Surrogate-model predictions

Q: What does ML-estimated HSE06 give for the H_i-Cu_i associate in m-HfO2?
A: The binding energy of the complex (Fermi level in the middle of the gap, positive if bound) is 0.02 eV.

Task: estimate the estimated HSE06 result for the Mg_Sn-Ga_Sn associate in rutile SnO2 (remark: shallow levels aren't counted).
Answer: transition level ε(-/0) measured from the VBM 1.02 eV

Task: estimate the estimated HSE06 result for Cl on O's site next to interstitial Cr in alpha-Al2O3 in R-3c (remark: shallow levels aren't counted).
Answer: transition level ε(3+/4+) measured from the VBM 1.3 eV

Task: estimate the estimated HSE06 result for the K_i-Zn_Ga associate in indium gallium zinc oxide (InGaZnO4) in P2/m (atomically ordered alloy).
Answer: binding energy of the complex (Fermi level at the conduction band minimum, positive if bound) 0.57 eV

Q: What does surrogate HSE06 give for the Lu_Zr-C_O associate in m-ZrO2?
A: The binding energy of the complex (neutral defects, positive if bound) is 2.93 eV.

Q: What does ML-estimated HSE06 give for the Re_Ge-Ga_Ge associate in diamond-cubic Ge in Fd-3m?
A: The binding energy of the complex (Ga_Ge⁻ + Re_Ge³⁺ → (Ga_Ge–Re_Ge)²⁺, positive if bound) is 1.05 eV.

Task: estimate the surrogate r2SCAN result for vacancy-mediated Fe diffusion on the Zn sublattice in wurtzite ZnO in P63mc (-2 charge state).
Answer: migration barrier 1 eV

Q: What does estimated HSE06 give for the Te_Si-H_C associate in 4H-SiC?
A: The binding energy of the complex (H_C⁻ + Te_Si²⁺ → (H_C–Te_Si)⁺, positive if bound) is 2.6 eV.

Task: estimate the surrogate HSE06 result for Ba on Al's site next to a vacancy of N in wurtzite AlN in P63mc (remark: shallow levels aren't counted).
Answer: transition level ε(2+/3+) measured from the VBM 0 eV

Q: What does estimated r2SCAN give for Sb_i diffusion in α-quartz GeO2 in P3121 (+5 charge state)?
A: The migration barrier is 1.66 eV.

Task: estimate the ML-estimated r2SCAN result for Co_i diffusion in zinc-blende ZnS in F-43m (+3 charge state).
Answer: migration barrier 1.09 eV

Task: estimate the estimated r2SCAN result for Au_i diffusion in zinc-blende CdTe in F-43m (+1 charge state).
Answer: migration barrier 0.46 eV

Q: What does surrogate HSE06 give for the Na_Ga-Ge_Ga associate in β-Ga2O3 in C2/m?
A: The binding energy of the complex (neutral defects, positive if bound) is 3.69 eV.

Q: What does ML-predicted HSE06 give for the H_i-Sr_Ga associate in wurtzite GaN?
A: The binding energy of the complex (Sr_Ga⁻ + H_i⁺ → (Sr_Ga–H_i)⁰, positive if bound) is 1.46 eV.

Q: What does surrogate r2SCAN give for Fe_i diffusion in ordered ferroelectric HfZrO4 in Pc (+1 charge state)?
A: The migration barrier is 1.9 eV.

Q: What does surrogate HSE06 give for Be on Ti's site next to S on O's site in anatase TiO2 in I41/amd?
A: The binding energy of the complex (Fermi level in the middle of the gap, positive if bound) is 3.31 eV.

Q: What does ML-estimated HSE06 give for F on As's site next to interstitial Ni in zinc-blende GaAs in F-43m?
A: The binding energy of the complex (neutral defects, positive if bound) is 0.79 eV.

Q: What does ML-predicted HSE06 give for O on N's site next to Zn on B's site in BN in F-43m?
A: The binding energy of the complex (neutral defects, positive if bound) is 6.41 eV.

Task: estimate the estimated r2SCAN result for vacancy-mediated Cr diffusion on the Si sublattice in diamond-cubic Si in Fd-3m (+1 charge state).
Answer: migration barrier 1.53 eV

Q: What does ML-estimated HSE06 give for As_i diffusion in diamond-cubic C in Fd-3m (neutral)?
A: The migration barrier is 4.17 eV.

Q: What does ML-predicted HSE06 give for the Y_Hf-Cu_Si associate in HfSiO4 in I41/amd (remark: shallow levels aren't counted)?
A: The transition level ε(3-/2-) measured from the VBM is 2.64 eV.

Q: What does estimated HSE06 give for the Y_In-Ti_In associate in bixbyite In2O3 in Ia-3?
A: The binding energy of the complex (neutral defects, positive if bound) is 0.1 eV.

Q: What does ML-HSE06 give for vacancy-mediated I diffusion on the O sublattice in bixbyite Y2O3 in Ia-3 (+1 charge state)?
A: The migration barrier is 3.13 eV.